ML-r²SCAN gives Y2Se3O12 in R-3c a valence-band hole effective mass within the ab plane of 12.0 m₀.
ML-r2SCAN+rVV10 gives Al2SiTe in I-42d a valence-band hole effective mass within the ab plane of 0.46 m₀.
ML-r²SCAN predicts that CaCu2LaO4 in P-3m1 has a valence-band hole effective mass within the ab plane of 6.7 m₀.
ML-r²SCAN predicts that AlAg5Br8 in P6_3/m has a valence-band hole effective mass within the ab plane of 2.87 m₀.
ML-r²SCAN predicts that Na2Ca3Te3RuF24 in P4/nmm has a valence-band hole effective mass within the ab plane of 19.9 m₀.
ML-r²SCAN predicts that Gd2O2CN2 in P-3m1 has a valence-band hole effective mass within the ab plane of 3.4 m₀.
ML-r²SCAN gives AmOCl in R-3m a valence-band hole effective mass within the ab plane of 6.0 m₀.
ML-r²SCAN predicts that LuAg2RbF6 in R-3 has a valence-band hole effective mass within the ab plane of 14.7 m₀.